These calculated values have been blurred a little, so none is exact.

Using approximate HSE, we find that the change in the band discontinuities ΔE_v and ΔE_c (In₀.₂₅Ga₀.₇₅N minus GaN) for a substitutional Al impurity (Ga or In site) at the In₀.₂₅Ga₀.₇₅N/GaN(0001) interface (2.85×10¹⁴ atoms/cm²) is about 0.05 eV.
Checked the approximate HSE migration barrier within the (0 0 1) plane for interstitial Fe diffusion in yttrium oxyfluoride (R3̄m, rhombohedral, charge state +1, unpaired electrons: 3) and got about 1.8 eV.
The approximate HSE06 with spin–orbit coupling result for the segregation energy relative to the bulk of the selenium impurity occupying germanium site 3 in plane 4, surrounded by 1 Ge and 3 Si, at an amorphous Ti₀.₃₃(Si,Ge)0.67 contact on Si₀.₅Ge₀.₅ (sample 4) is about -0.32 eV.
Question: For La on Zr's site next to Sr on Hf's site in HfZrO4 (Pc, an ordered alloy) (remark: the host may rearrange around La_Zr–Sr_Hf(+2); the host may rearrange around La_Zr–Sr_Hf(+1)), what is the (+2/+1) CTL above the VBM in approximate r²SCAN? Answer: 0.0 eV.
For the work of adhesion W_ad for rigid separation of amorphous SiO₂ with an Y metal gate (remark: a learned potential made the glass), approximate r²SCAN yields about 4.23 J m⁻².
The approximate HSE value of the metastable (+5/+4) CTL below the CBM for a complex of a F interstitial defect and N at the O position (Fᵢ–N_{O}) in m-zirconia (remark: N_O–F_i(+4) can rearrange into a lower defect; the host may rearrange around N_O–F_i(+4); N_O–F_i can rearrange into a lower defect) is about 5.03 eV.
Approximate r²SCAN+rVV10 with HSE06 band edges puts the valence band step from TiNBr to Bi₂Te₂S for a bilayer with TiNBr on top of Bi₂Te₂S (remark: unreliable, as it has next to no gap; this method failed a lab check: barrier for holes) at 0.96 eV.
